| crystal | space group | case | functional | remark | result |
|---|---|---|---|---|---|
| CaZr0.5Hf0.5O3–PbTiO3 heterointerface on a (001) La0.5Bi0.5ScO3 substrate | - | - | an ML model of a dielectric-dependent hybrid with spin–orbit coupling | this method failed a lab check | CBO (PbTiO3 − CaZr0.5Hf0.5O3) -2.46 eV |
| film of TaB2 on Ga2AsP(110) | - | - | ML-DFT (r2SCAN) | - | interfacial energy γ 1.20 J/m^2 |
| Ta3Cr2Fe5Si6Ge4 | P4/nmm | - | ML-DFT (r2SCAN) | - | predicted energy band gap 0.00 eV |
| Ti6Pb2Ge4C3 | C2/c | (111) surface | ML-DFT (r2SCAN) | - | vacuum work function 4.01 eV |
| non-crystalline SiNO (atomic ratio Si:N:O = 43:49:8, 2.838 g/cc) | - | - | ML-r²SCAN+rVV10 | a learned potential made the glass | E 227 GPa |
| Cu3TaSe4(110) on BaF2(111) | - | - | ML-r²SCAN+rVV10 with HSE06 band edges | - | VBO (Cu3TaSe4 − BaF2) 4.49 eV |
| V16Fe3Bi9Pd8 | Amm2 | - | ML-DFT (LDA) | - | compression modulus 138 GPa |
| Rb10Mg2Be3Sn5Te20 | P1 | - | ML-r²SCAN+rVV10 | - | hole mass 2.28 mₑ |
| Cu2SiO3 | I4/mmm | (101) surface, from the bulk band edges | ML-hybrid DFT (HSE06) | - | ionization energy 6.16 eV |
| AgY4Na3Se4S4 (201) surface | Cm, no. 8 | - | ML-r²SCAN+rVV10 | - | surface energy σ 0.64 J/m^2 |
| Be2HgMg2Se5 | C2, no. 5 | - | ML-DFT (r2SCAN) | - | clamped-ion permittivity ε_∞ computed with the r2SCAN functional 5.75 |
| P2O5 (phosphorus(V) oxide) | Pmmn, no. 59 | selenium incorporated on the phosphorus sublattice (SeP) | ML-r²SCAN+rVV10 with HSE06 band edges | further charges may be stable | (+/0) defect level above the top of the valence band 3.45 eV |
| CrYTeO6 (10-12) surface | P-31c, no. 163 | - | ML-r²SCAN+U | - | ionization energy 5.47 eV |
| Ga2Cu2SrLa2 | P-42m, no. 111 | - | ML-DFT (r2SCAN) | - | bare plasma frequency ω_pl 2.54 eV |
| NiBi/amorphous Al2O3, interfacial oxygen 2 nm⁻² | - | - | ML-DFT (r2SCAN) | a learned potential made the glass | unrelaxed work of separation 0.83 J/m^2 |
| Co3SnGeRu3 | P42mc, no. 105 | - | ML-DFT (r2SCAN) | - | predicted energy band gap 0.00 eV |
| Lu3Cu3Sb4 | I-43d | - | ML-DFT (r2SCAN) | - | clamped-ion permittivity ε_∞ computed with the r2SCAN functional 24.3 |
| GaCdSbSe | R3m, no. 160 | silicon incorporated on the gallium sublattice (SiGa), at the defect's most favorable μ limit | ML-r²SCAN+rVV10 with HSE06 band edges | further charges may be stable | defect formation enthalpy with the Fermi energy at midgap 0.54 eV |
| Lu2O3(100) on ZrN(100) | - | - | ML-r²SCAN+rVV10 | this method failed a lab check | work of separation (WoS) 1.70 J/m^2 |
| In2Pt9Zr | P4/mmm, no. 123 | - | ML-DFT (r2SCAN) | - | bare plasma frequency ω_pl 3.51 eV |
| LiSnS | C2/m | (31-1) surface | ML-DFT (r2SCAN) | - | r2SCAN-calculated adsorption energy E_ads for NH3 -0.86 eV |
| β-Al1.25Ga0.75O3–β-Al0.75In0.25GaO3 heterointerface on a (−201) β-Al1.5Lu0.5O3 substrate | - | - | an ML model of a dielectric-dependent hybrid with spin–orbit coupling | this method failed a lab check | VBO (β-Al1.25Ga0.75O3 − β-Al0.75In0.25GaO3) -0.38 eV |
| W3Ac3SrSeN9 | C2/m, no. 12 | - | ML-hybrid DFT (HSE06) | - | predicted energy band gap 2.32 eV |
| AcP2RhN2O6 | P2/c | - | ML-r²SCAN and HSE06 | - | static dielectric constant 9.0 |